Machine-learning estimates, not calculations

With ML-predicted r²SCAN+rVV10, we obtain for the I-42d CuAlSe$_2$(110)/P6$_3$/mmc InGaO$_3$(11-20) interface a work of separation of 1.38 J/m². Calculations on Pnma GdAlO3(100) on Ama2 Sr2GeSe4(100) with ML-predicted r²SCAN+rVV10 yield a work of separation of 0.86 J/m². Calculations on the Ca(111)/WO$_2$(100) (tugarinovite structure) interface with ML-predicted r²SCAN+rVV10 (remark: this method has passed no lab check, and failed one on pairs that react) yield a work of separation of 2.12 J/m². With ML-predicted r²SCAN+rVV10, we obtain for Cmcm Zr3AlN(021) on Fm-3m TbAs(100) a work of separation of 2.12 J/m². Calculations on Fm-3m Ag(100) on P6/mmm AlB2(0001) with ML-predicted r²SCAN+rVV10 yield a work of separation of 2.28 J/m². With ML-predicted r²SCAN+rVV10, we obtain for the P4$_2$/nmc HfO$_2$(100)/P2/c MgWO$_4$(110) interface a work of separation of 3.05 J/m². With ML-predicted r²SCAN+rVV10, we obtain for the P6$_3$/mmc TiSe(10-10)/R-3m KErS$_2$(0001) interface (remark: this method failed a lab check: work of separation) a work of separation of 0.19 J/m². With ML-predicted r²SCAN+rVV10, we obtain for the P-6m2 NbN(10-10)/Pm-3n V$_3$Sb(110) interface a work of separation of 4.1 J/m².